Machine-learning estimates, not calculations

Task: estimate the ML-estimated HSE06 result for a complex of an Ag dopant on a C site and a vanadium dopant on a Si site in 4H-carborundum (remark: shallow levels aren't counted).
Answer: charge-state transition level (0/−1) referenced to the VBM 1.56 eV

Task: estimate the estimated HSE06 result for nickel in place of one hafnium atom paired with selenium in place of one oxygen atom in HfO2 (space group Pca21) (remark: shallow levels aren't counted).
Answer: ε(-3/-4) − E_V 5.94 eV

Q: What does ML-HSE06 give for the C-on-N substitution as a nearest neighbour of the Br_N substitutional defect in wurtzite GaN (remark: shallow levels aren't counted)?
A: The transition level above valence band (+2/+1) is 0.09 eV.

Q: What does ML-estimated HSE06 give for the Si vacancy with a single As atom replacing O as its nearest neighbour in α-quartz SiO2 (remark: shallow levels aren't counted)?
A: The ε(+2/+1) above the valence band maximum is 1.72 eV.

Q: What does ML-HSE06 give for the Ag_Al-Zr_Al complex in wurtzite AlN (remark: shallow levels aren't counted)?
A: The transition level above valence band (+1/0) is 0.73 eV.